VTaF₆ in P1̄, No. 2 was studied in ML-HSE06, where its refractive index (RI) equals 1.564.
Within ML-r2SCAN+U and HSE06, Ga₂Sr₂O₅ in Ima2, No. 46 is found to have a refractive index (RI) of 1.87.
thulium(III) oxide (Tm₂O₃) in P3̄m1, No. 164 was studied in ML-r2SCAN, where its refractive index (RI) equals 2.03.
Sr₂Si₄NiO₁₁ in P3₁21, No. 152 was studied in ML-r2SCAN, where its refractive index (RI) equals 1.71.
Within ML-HSE06, Ag₂CaSiTe₃S in Cm, No. 8 is found to have a refractive index (RI) of 2.64.
Within ML-r2SCAN, of the electrons alone, at long wavelengths, Rh₂Te₄O₁₁ in P2₁/c, No. 14 is found to have a refractive index (RI) of 2.37.
SnPt₂S₆ in C2/m, No. 12 was studied in ML-HSE06, where its refractive index (RI) equals 2.99.
Within ML-HSE06, PbC₁₀N₂H₈Br₂ in C2/m, No. 12 is found to have a refractive index (RI) of 1.82.
Within ML-r2SCAN, of the electrons alone, at long wavelengths, STO (SrTiO₃) in P1̄, No. 2 is found to have a refractive index (RI) of 1.83.
Within ML-r2SCAN and r2SCAN+rVV10, KGaCl4 in P212121 is found to have a refractive index (RI) of 1.613.
Within ML-HSE06, TaTlF₆ in R3̄m, No. 166 is found to have a refractive index (RI) of 1.533.
Within ML-HSE06, potassium zinc chloride (K₂ZnCl₄) in I4/mmm, No. 139 is found to have a refractive index (RI) of 1.624.
Ba3Sb6Si4O26 in P-62m was studied in ML-r2SCAN, where its refractive index (RI) equals 1.79.
Sn₄BiLu₃O₁₄ in R3̄m, No. 166 was studied in ML-HSE06, where its refractive index (RI) equals 2.04.
Within ML-r2SCAN0, of the electrons alone, at long wavelengths, MgAl4SiO9 in P-1 is found to have a refractive index (RI) of 1.651.
LaY2GaO6 in Pmmm was studied in ML-r2SCAN, where its refractive index (RI) equals 2.03.